Estimated by a model fitted to DFT

Pm-3m YbHg (100)/Cmc2_1 SrBi2Ta2O9 (100) interface / ML-r2SCAN+rVV10 (remark: this method failed a lab check: work of separation) / work of separation 2.72 J/m²
Fd-3m LaNi2 (100)/F-43m ZnS (100) interface / ML-r2SCAN+rVV10 (remark: this method failed a lab check: work of separation) / work of separation 2.49 J/m²